Estimated by a model fitted to DFT

compound  method  remark  result
WC(11-20)/Ag3Sn(021) stack  estimated r²SCAN+rVV10  -  separation work 2.45 J m⁻²
PtSn2(110)/CdTe(110) stack  estimated r²SCAN+rVV10  this method failed a lab check: work of separation  separation work 0.71 J m⁻²
CuGaSe2(110)/LiZnP(110) stack  estimated r²SCAN+rVV10  -  separation work 1.33 J m⁻²
Fm-3m VH2(111) on I4/mmm Pt2Si(101)  estimated r²SCAN+rVV10  -  separation work 2.08 J m⁻²
YSb(100)/Ta4N5(001) stack  estimated r²SCAN+rVV10  -  separation work 1.2 J m⁻²
Cmc21 MoP2(010) on Fm-3m Th(110)  estimated r²SCAN+rVV10  -  separation work 3.03 J m⁻²
InAs(110)/KTbS2(10-14) stack  estimated r²SCAN+rVV10  -  separation work 0.44 J m⁻²
Pm-3m ScRh3(111) on P4/nmm BiOCl(001)  estimated r²SCAN+rVV10  this method failed a lab check: work of separation  separation work 0.79 J m⁻²
CuAu3(100)/CrB4(101) stack  estimated r²SCAN+rVV10  -  separation work 3.08 J m⁻²
Ni2Ge(101)/Sn(110) stack  estimated r²SCAN+rVV10  -  separation work 2.16 J m⁻²
Co2MnSn(110)/CdCN2(01-12) stack  estimated r²SCAN+rVV10  this method failed a lab check: work of separation  separation work 1.04 J m⁻²
Hf2S(10-10)/Co2MnSi(211) stack  estimated r²SCAN+rVV10  -  separation work 2.62 J m⁻²
Nb(100)/Ni3Ge(100) stack  estimated r²SCAN+rVV10  -  separation work 4.92 J m⁻²
CuS(0001)/PbTe(110) stack  estimated r²SCAN+rVV10  this method failed a lab check: work of separation  separation work 0.8 J m⁻²
C54-structured TiSi2(111) with a Li(110) overlayer  estimated r²SCAN+rVV10  this method has passed no lab check, and failed one on pairs that react  ideal work of separation (W_sep) 1.78 J m⁻²
FeAl3Si2(001)/PdCu3(100) stack  estimated r²SCAN+rVV10  -  separation work 3.76 J m⁻²
ZrSi2(021)/Ru2Si(100) stack  estimated r²SCAN+rVV10  -  separation work 4.74 J m⁻²
MgGeAs2(110)/Bi2Al4O9(100) stack  estimated r²SCAN+rVV10  -  separation work 0.73 J m⁻²
Co2Si(101)/WC(10-10) stack  estimated r²SCAN+rVV10  -  separation work 4.74 J m⁻²
Ca3WO6(001)/Li2S(110) stack  estimated r²SCAN+rVV10  -  separation work 1.16 J m⁻²
SrRuO3(010)/TiP2S6(100) stack  estimated r²SCAN+rVV10  this method failed a lab check: work of separation  separation work 0.64 J m⁻²
body-centered cubic W(100)/SrS(100) stack  estimated r²SCAN+rVV10  this method failed a lab check: work of separation  separation work 1.27 J m⁻²
Nb(110)/Nb3Si2(110) stack  estimated r²SCAN+rVV10  -  separation work 4.4 J m⁻²
TiAl-terminated Ti3AlC(001) with a Zn(0001) overlayer  estimated r²SCAN+rVV10  this method has passed no lab check, and failed one on pairs that react  ideal work of separation (W_sep) 2.12 J m⁻²
Fmmm Cs2P3(001) on Pnma SrCaSn(100)  estimated r²SCAN+rVV10  -  separation work 0.5 J m⁻²
CaTiO3(010)/SrSb2O6(10-12) stack  estimated r²SCAN+rVV10  -  separation work 1.39 J m⁻²
Fm-3m ThN(100) on Ima2 Ca2Ga2O5(110)  estimated r²SCAN+rVV10  this method failed a lab check: work of separation  separation work 1.88 J m⁻²
LaPd3(110)/Ag2F(01-11) stack  estimated r²SCAN+rVV10  -  separation work 2.29 J m⁻²
CoB(210)/CuAu3(100) stack  estimated r²SCAN+rVV10  -  separation work 3.32 J m⁻²
SrO2(001)/Bi2Se3(0001) stack  estimated r²SCAN+rVV10  -  separation work 0.31 J m⁻²
P213 PtAl(110) on Cmcm ScGe2(010)  estimated r²SCAN+rVV10  -  separation work 3.12 J m⁻²
Fm-3m PtIn2(111) on R-3m Bi2GeTe4(0001)  estimated r²SCAN+rVV10  this method failed a lab check: work of separation  separation work 0.59 J m⁻²